Estimates, from a fitted model

# ML-estimated melting point T_m [kelvin]
Rb2YbTeBr9: 700
RuS3 (I4/mmm): 1200
PtF3: 710
Y2V3: 1400
IrAu: 1800
Ti2.4Mn0.6: 1500
CoSCl7: 370
Al1.985Ga0.1O3: 1900
K3Ca3Fe2F15: 1100
NaH4C4N2ClO3: 520
Cs2Rh3Se2: 1100
Li6S4C18H10NF3: 610
Rb2LiWCl6 (Fm-3m): 800
FeY: 1400
TeClF3: 410
CrGe2: 1200